Calculated results with some random noise added

approximate HSE06 run on polar orthorhombic HfO2, single Zr atom replacing Hf and a single Si atom replacing Hf side by side finished: pair binding energy (Si_Hf(-2) + Zr_Hf(0) → Si_Hf–Zr_Hf(-2)) = 0.11 eV
approximate HSE06 run on crystalline InGaZnO4, with Ga and Zn ordered in rows, Mg on Zn's site next to a vacancy of In (remark: Mg_Zn–v_In(-3) can rearrange into a lower defect; Mg_Zn–v_In can rearrange into a lower defect) finished: binding energy of the -3 complex = -0.2 eV
approximate HSE06 run on diamond cubic Si [Fd-3m], Si vacancy and H at an interstitial site on neighbouring sites finished: binding energy for all-neutral constituents = 2.53 eV
approximate HSE06 run on zinc-blende SiGe [F-43m], one H atom in an interstitial position immediately neighbouring the B_Si substitutional defect, an ordered alloy (remark: B_Si–H_i(0) can rearrange into a lower defect; B_Si(-1) can rearrange into a lower defect) finished: complex binding energy with E_F at mid-gap = 1.01 eV
approximate HSE06 run on corundum (Al2O3), substitutional N on the O site immediately neighbouring an interstitial H atom finished: pair binding energy (N_O(+1) + H_i(+1) → N_O–H_i(+2)) = -0.23 eV
approximate HSE06 run on hexagonal La2O3, O monovacancy as a nearest neighbour of substitutional Y on the La site finished: transition level above valence band (+2/+1) = 4.37 eV
approximate r2SCAN run on SiC [F-43m], interstitial iron diffusion, 3C, charge 0, unpaired electrons: 2 finished: migration barrier (in all three dimensions) = 2.87 eV
approximate HSE06 run on alpha-quartz SiO2, first-neighbour pair formed by Ga substituting for Si and Ga substituting for Si (remark: the host may rearrange around Ga_Si–Ga_Si(+1)) finished: ε(+1/0) referenced to the valence band edge = 0.47 eV
approximate HSE06 run on zinc-blende InP [F-43m], substitutional Se on the P sublattice beside Se in place of one P atom finished: E_B (neutral) = -0.1 eV
approximate HSE06 run on ZrSiO4 [I41/amd], nearest-neighbor pair of Y in place of one Zr atom and F replacing an O atom finished: binding energy for F_O(+1) + Y_Zr(0) → F_O–Y_Zr(+1) = 0.69 eV
approximate HSE06 run on hexagonal GaN, first-neighbour pair formed by a single N interstitial and the Al_Ga substitutional defect finished: (+3/+2) level measured from the valence band maximum = 0.03 eV
approximate HSE06 run on monoclinic ZrO2, Ca_Zr-F_i complex (remark: Ca_Zr–F_i(-1) can rearrange into a lower defect; the host may rearrange around Ca_Zr–F_i(-1); Ca_Zr–F_i can rearrange into a lower defect; the host may rearrange around Ca_Zr(0); the host may rearrange around F_i(0); F_i can rearrange into a lower defect) finished: binding energy with pair and constituents neutral = 0.47 eV
approximate HSE06 run on β-Si3N4 [P63/m], Hf at a site normally held by Si next to the Hf-on-Si substitution finished: complex binding energy for total charge -1 = 0.98 eV
approximate HSE06 run on cubic BN, N monovacancy paired with interstitial H at nearest-neighbour distance (remark: v_N–H_i can rearrange into a lower defect; v_N can rearrange into a lower defect) finished: charge-neutral pair binding energy = 4.98 eV
approximate HSE06 run on wurtzite AlN, O on N's site next to interstitial N (remark: O_N–N_i(-2) has rearranged away from the named sites) finished: stabilization energy of the pair in O_N(+1) + N_i(-3) → O_N–N_i(-2) = 4.48 eV
approximate HSE06 run on c-In2O3, one Zr atom in place of a host In atom adjacent to the Ga_In substitutional defect finished: binding energy at E_F = mid-gap = 0.06 eV